Neither calculated nor measured, every value below is a machine-learned model's estimate of what the named method would find. Some random noise has been added.

For a vacancy of Sn next to Fe on Sn's site in alpha-SnO (P4/nmm), the pair binding energy (energy cost of separating the pair) for neutral defects expected from estimated HSE06 is 0.4 eV.
Question: For a vacancy of Si next to Hf on Si's site in zinc-blende SiGe (F-43m, an ordered alloy), what is the binding energy (neutral defects, energy released on pairing) in estimated HSE06? Answer: 2.4 eV.
Based on estimated HSE06, the binding energy (positive if they attract) (between neutral defects) for Cl at the O position complexed with interstitial Ni in anatase (TiO2) is estimated at about -0.2 eV.
According to estimated r2SCAN, the best-site segregation energy for one Fe atom in an interstitial position placed at the LaGe-on-Si(001) interface (remark: an idealized interface) equals -1.6 eV.
Estimated r2SCAN+rVV10 | Rh(111) on β-gallia-type Ga2O3(010) with Cl at a dose of 8.0e14 cm^-2 where the two meet (remark: this method failed a lab check: a work of adhesion's change between two substrates) | work of separation (relaxed separated slabs minus the joined interface, per unit area, with the impurity on its preferred side) | about 0.5 J/m²
At the estimated HSE06 level, the binding energy of the complex (energy released on pairing) for neutral pair from neutral constituents for Ti on Ga's site next to interstitial Zr in zinc-blende GaP (F-43m) is 1.3 eV.
The estimated r2SCAN data give the segregation energy (minimum dopant energy over interface sites minus its energy within the semiconductor) for the Hf2Ga3/Si(110) heterointerface hosting the Sb_Si substitutional defect (remark: an idealized interface) as -1.38 eV.
Note that the estimated r2SCAN+rVV10 relaxed adhesion energy (work per area to split the interface, minimized over which surface keeps the impurity) for the Mg(0001)/NbC(001) interface after the addition of 3.6 H atoms per square nanometre (remark: this method has passed no lab check, and failed one on pairs that react) is 1.54 J/m².
Checked the estimated HSE06 E_b (neutral pair from neutral constituents, isolated defects minus complex) for the P_O–Cl_O complex in cubic scandia and got about 2.7 eV.
With exchange and correlation described by estimated r2SCAN, the relaxed interfacial work of separation for the Ag(001)/MgF2(100) interface with 1/3 ML of F (remark: not checked against measurements) is about 0.7 J/m².
Our estimated HSE06 estimate of the association energy (neutral defects, isolated defects minus complex) for the (B(i)–Cr(Ge)) defect complex in zinc-blende Si0.5Ge0.5 (ordered arrangement of the alloy atoms) is 2.9 eV.
For the pairing energy (neutral defects, positive means attraction) for Co on Sn's site next to interstitial Nb in rutile SnO2 (P42/mnm), the estimated HSE06 value is about 4.6 eV.
The estimated r2SCAN+rVV10 functional places the relaxed adhesion energy (work per area to split the interface, minimized over which surface keeps the impurity) for an overlayer of TiN(001) on Al-terminated Ti2AlC(0001) with 0.27 ML of B at the buried interface (remark: this method has passed no lab check, and failed one on pairs that react) at 1.8 J/m².
Estimated pairing energy for neutral defects (positive = bound) for a Sr_In-Te_O pair in bixbyite In2O3 (estimated HSE06): about 1.2 eV.
The interfacial work of separation obtained with estimated r2SCAN+rVV10 for Ru(0001) in contact with RuO2(101) across an interface containing 8.2 atoms/nm² of Cl (remark: this method has passed no lab check, and failed one on pairs that react) is 0.6 J/m².
For the dopant segregation energy of Al substituting for Ge where Ru meets Ge(001) (remark: an idealized interface), estimated r2SCAN yields about -1.1 eV.
Within estimated HSE06, the association energy (neutral pair from neutral constituents, positive if bound) for P incorporated on the Ti sublattice neighboring H at an interstitial site (P$_\text{Ti}$–H$_\text{i}$) in anatase titanium dioxide comes to 0.8 eV.
The estimated HSE06 prediction for the binding energy (neutral defects, positive = bound) of an In substitutional on Ti neighboring a Pt substitutional on Ti in anatase TiO2 (I41/amd) is 0.5 eV.
